Learned estimates of DFT results for possibly hypothetical materials (not simulated directly):

crystal	space group	theory	remark	highest-frequency Γ mode without LO–TO splitting [cm⁻¹]
Mn₂VO₄(OH)	#62	ML-r2SCAN+U	without LO-TO splitting	3205
Y₄Nb₂O₁₁	#2	ML-DFT (r2SCAN)	without LO-TO splitting	834
Bi₂PF₉	#78	ML-r2SCAN+U	without LO-TO splitting	759
CsCuAlF₆	#5	ML-DFT (r2SCAN)	without LO-TO splitting	629
Zr₄N₃S	#194	ML-DFT (r2SCAN)	without LO-TO splitting	540
Ra₃Sr₃Ca₂Se₈	#65	ML-r2SCAN+rVV10	without LO-TO splitting	199
Na2USiO6	P-1	ML-DFT (r2SCAN)	without LO-TO splitting	1030
Ba₃GaO₄F	#140	ML-DFT (r2SCAN)	without LO-TO splitting	648
Mg₃Ti₂Fe₂Co₅Pt₃O₂₀	#4	ML-r2SCAN+U	without LO-TO splitting	708
RbBa5Zn2Sb2P3	P21/m	ML-r2SCAN+rVV10	without LO-TO splitting	346
ordered Mg₀.₅Hg₀.₂₅Cd₀.₂₅S	#31	ML-HSEsol	without LO-TO splitting	358
NaMg₂GaTe₄	#82	ML-r2SCAN+rVV10	without LO-TO splitting	264
GaCrSe3	P31c	ML-r2SCAN+rVV10	without LO-TO splitting	313
rubidium gallium tetrachloride (RbGaCl₄)	#63	ML-r2SCAN+U+rVV10	without LO-TO splitting	398
C₆H₁₇NO₂P₂	#2	ML-r2SCAN+rVV10	without LO-TO splitting	3312
Y2Mg5Be4P8	P4/m	ML-r2SCANh	without LO-TO splitting	550
TaPtSe₅	#63	ML-r2SCAN+rVV10	without LO-TO splitting	269
monostrontium ruthenate (SrRuO₃)	#187	ML-DFT (r2SCAN)	without LO-TO splitting	676
Mg₅Sb₂Te₂	#64	ML-r2SCAN+rVV10	without LO-TO splitting	295
Ba3Zn2Ge4	P-62m	ML-DFT (r2SCAN)	without LO-TO splitting	233
HoZnO₄	#12	ML-r2SCANh	without LO-TO splitting	1136
C₄H₇AuN	#2	ML-r2SCAN+rVV10	without LO-TO splitting	3361
SrSc(BO3)2	R-3	ML-DFT (r2SCAN)	without LO-TO splitting	1204
Nb₂MoSiO₆	#1	ML-r2SCAN+U	without LO-TO splitting	768